Machine-learning estimates, not calculations

- Os(0001) on top of LaPd<sub>3</sub>(110): estimated r2SCAN+rVV10 separation work 3.71 J/m2
- PdSi(101) on top of InGaP<sub>2</sub>(100) [zincblende (110)]: estimated r2SCAN+rVV10 (remark: this method failed a lab check: work of separation) separation work 1.32 J/m2
- Ba<sub>2</sub>PCl(10-14) on top of AuBr(001): estimated r2SCAN+rVV10 separation work 0.43 J/m2
- tetragonal PbTiO<sub>3</sub>(100) on top of SrHfO<sub>3</sub>(101): estimated r2SCAN+rVV10 separation work 3.07 J/m2